Machine-learning estimates, not calculations

{"compound": "NiSb(10-10)/YP(100)", "method": "ML-r2SCAN+rVV10", "interfacial work of separation [J m-2]": 0.79}
{"compound": "Sr4As2O(001)/Na2Se(110)", "method": "ML-r2SCAN+rVV10", "interfacial work of separation [J m-2]": 0.59}
{"compound": "YH2(111)/monoclinic ZrO2(110)", "method": "ML-r2SCAN+rVV10", "remark": "this method failed a lab check: work of separation", "interfacial work of separation [J m-2]": 1.13}
{"compound": "MoP(10-11)/Ga2Se3(010)", "method": "ML-r2SCAN+rVV10", "remark": "this method failed a lab check: work of separation", "interfacial work of separation [J m-2]": 1.86}
{"compound": "Fm-3m CeO2(111) on Fd-3m C(111)", "method": "ML-r2SCAN+rVV10", "interfacial work of separation [J m-2]": 2.7}
{"compound": "LuIr2(111)/Nb2Se(100)", "method": "ML-r2SCAN+rVV10", "interfacial work of separation [J m-2]": 3.1}
{"compound": "NiAl(110) deposited on BiOCl(001) (matlockite type)", "method": "ML-r2SCAN+rVV10", "remark": "this method failed a lab check: a work of adhesion's change between two substrates", "interfacial work of separation [J m-2]": 0.28}
{"compound": "Fe(100)/CuGaTe2(110)", "method": "ML-r2SCAN+rVV10", "remark": "this method failed a lab check: work of separation", "interfacial work of separation [J m-2]": 1.96}
{"compound": "LuTaO4(010)/RbLuO2(10-14)", "method": "ML-r2SCAN+rVV10", "interfacial work of separation [J m-2]": 0.93}
{"compound": "Ti3O(0001)/TiGe2(010)", "method": "ML-r2SCAN+rVV10", "interfacial work of separation [J m-2]": 3.88}
{"compound": "HfTe2(0001)/RuGe(100)", "method": "ML-r2SCAN+rVV10", "remark": "this method failed a lab check: work of separation", "interfacial work of separation [J m-2]": 0.9}
{"compound": "Ni3S2(10-11)/Pd3Sn(111)", "method": "ML-r2SCAN+rVV10", "interfacial work of separation [J m-2]": 1.67}
{"compound": "TaMoN(001)/BaCu2S2(001)", "method": "ML-r2SCAN+rVV10", "remark": "this method failed a lab check: work of separation", "interfacial work of separation [J m-2]": 1.5}
{"compound": "TaO2(110)/NiMnSb(111)", "method": "ML-r2SCAN+rVV10", "interfacial work of separation [J m-2]": 2.14}
{"compound": "V3B4(110)/La4O4Se3(100)", "method": "ML-r2SCAN+rVV10", "remark": "this method failed a lab check: work of separation", "interfacial work of separation [J m-2]": 1.62}
{"compound": "HfW2(100)/ZrRh3(100)", "method": "ML-r2SCAN+rVV10", "interfacial work of separation [J m-2]": 5.86}
{"compound": "C2/c Cu6Sn5(100) on I4/mmm In(110)", "method": "ML-r2SCAN+rVV10", "interfacial work of separation [J m-2]": 1.26}
{"compound": "FeP2(101)/Ba2SnO4(001)", "method": "ML-r2SCAN+rVV10", "interfacial work of separation [J m-2]": 0.92}
{"compound": "Fd-3m LaRu2(110) on P63/mcm Hf5Ge3(10-10)", "method": "ML-r2SCAN+rVV10", "interfacial work of separation [J m-2]": 4.94}
{"compound": "Ce(111) deposited on IrO2(110) (rutile type)", "method": "ML-r2SCAN+rVV10", "remark": "this method has passed no lab check, and failed one on pairs that react", "interfacial work of separation [J m-2]": 5.27}
{"compound": "YAg(111)/HfB12(111)", "method": "ML-r2SCAN+rVV10", "interfacial work of separation [J m-2]": 3.88}
{"compound": "ZrTe2(0001)/Ti2N(110)", "method": "ML-r2SCAN+rVV10", "interfacial work of separation [J m-2]": 2.09}
{"compound": "P63/mmc Zr(10-11) on P-4m2 AlInAs2(100) [zincblende (110)]", "method": "ML-r2SCAN+rVV10", "remark": "this method failed a lab check: work of separation", "interfacial work of separation [J m-2]": 2.47}
{"compound": "Ti6O(0001)/PdSi(011)", "method": "ML-r2SCAN+rVV10", "interfacial work of separation [J m-2]": 3.84}
{"compound": "HfH2(101)/Na2Te(111)", "method": "ML-r2SCAN+rVV10", "remark": "this method failed a lab check: work of separation", "interfacial work of separation [J m-2]": 0.44}
{"compound": "Sb2Se3(100)/SrO(100)", "method": "ML-r2SCAN+rVV10", "interfacial work of separation [J m-2]": 0.32}
{"compound": "TaN(10-10) [P-6m2]/RbN3(001)", "method": "ML-r2SCAN+rVV10", "remark": "this method failed a lab check: work of separation", "interfacial work of separation [J m-2]": 0.34}
{"compound": "Pm-3n Nb3Sn(110) on Fm-3m Ca(100)", "method": "ML-r2SCAN+rVV10", "interfacial work of separation [J m-2]": 1.99}
{"compound": "TbHg(111)/Ta(110)", "method": "ML-r2SCAN+rVV10", "interfacial work of separation [J m-2]": 2.98}
{"compound": "Pbam PbZrO3(001) on I-42d ZnSnAs2(100)", "method": "ML-r2SCAN+rVV10", "interfacial work of separation [J m-2]": 1.12}
{"compound": "R-3m B(10-11) on R-3m Bi2Te2Se(0001)", "method": "ML-r2SCAN+rVV10", "interfacial work of separation [J m-2]": 1.49}
{"compound": "LiTl(110)/tetragonal MoO2(101)", "method": "ML-r2SCAN+rVV10", "interfacial work of separation [J m-2]": 1.92}